A fitted model's guesses for real and hypothetical materials.

AlNb on amorphous HfO2 with 4.5 O/nm² between them was studied in ML-r2SCAN (remark: a learned potential made the glass; this method failed a lab check), where its EWF equals 3.8 eV.